Surrogate-model predictions

At the surrogate r2SCAN+rVV10 level, an AlB₂(101̄1) [P6/mmm]/YGa₂(101̄1) [P6/mmm] stack shows an ideal work of separation of 1.83 J m-2.
According to surrogate r2SCAN+rVV10, a Sb₂Te(0001) [P3̄m1]/NiWO₄(120) [P2/c] stack (remark: this method failed a lab check: work of separation) has an ideal work of separation of 0.53 J m-2.
According to surrogate r2SCAN+rVV10, Pn-3m SiC2N4(111) on P63/mmc Na3P(0001) has an ideal work of separation of 1.2 J m-2.
According to surrogate r2SCAN+rVV10, an AlSb(100) [F4̄3m]/GaTe(201̄) [C2/m] stack has an ideal work of separation of 0.27 J m-2.
At the surrogate r2SCAN+rVV10 level, a FeRh(110) [Pm3̄m]/B₆As(101̄1) [R3̄m] stack (remark: this method failed a lab check: work of separation) shows an ideal work of separation of 3.99 J m-2.
At the surrogate r2SCAN+rVV10 level, a TiGe₂(111) [Fddd]/ScAlN₂(010) [Pmc2₁] [wurtzite (10-10)] stack (remark: this method failed a lab check: work of separation) shows an ideal work of separation of 1.88 J m-2.
At the surrogate r2SCAN+rVV10 level, an IrGe(011) [Pnma]/CaMg₂As₂(0001) [P3̄m1] stack (remark: this method failed a lab check: work of separation) shows an ideal work of separation of 1.56 J m-2.
At the surrogate r2SCAN+rVV10 level, a V(100) [Im3̄m]/Hf(101̄0) [P6₃/mmc] stack shows an ideal work of separation of 3.96 J m-2.